Properties predicted by machine learning for possibly hypothetical materials (not first-principles results)

ZnAs4 (P41212), C on As's site, in the growth that favours it most by ML-r²SCAN with HSE06 band edges (remark: further charges may be stable) => formation energy with Fermi level at valence band top (charge -1) 3.16 eV
orthorhombic Sn5GaFe3 (Imm2) by ML-DFT (r2SCAN) => density 7.62 g/cm³
NiAl5 (I4/mcm) by ML-DFT (r2SCAN) => reflectance (550 nm) 67.7 %
C2H3CsS3 (Pm) by ML-r²SCAN+rVV10 shifted to the HSE06 gap => birefringence at long wavelengths 0.201
hexagonal Al9Re3Ge (P6_3/mmc) by ML-DFT (r2SCAN) => resistivity times mean free path along worst axis 32.3 ×10⁻¹⁶ Ω m²
orthorhombic SnZnSr2O5 (Cmc2_1) by ML-hybrid DFT (HSE06) => reflectance below the gap 0.098
monoclinic Tl9Na4Cs3S8 (Cc) by ML-r²SCAN with spin–orbit coupling => conduction spin splitting 37.2 meV
tetragonal SnAl3Au4La2 (P-4m2) by ML-DFT (r2SCAN) => width of hyperbolic range 0.000 eV
ScMn2Al5 (I4/mmm) by ML-DFT (r2SCAN) => resistivity times mean free path along worst axis 39.3 ×10⁻¹⁶ Ω m²
cubic ZnLa (Pm-3m) by ML-DFT (r2SCAN) => volume 26.3 Å³ per atom
orthorhombic NbZrN2 (P2_12_12_1) by ML-DFT (r2SCAN) => vibrational free energy (50 K) 67.0 meV/atom
monoclinic Au4NbTaHf2Se4 (Pm) by ML-r²SCAN+rVV10 => magnetic moment 0.000 μB per atom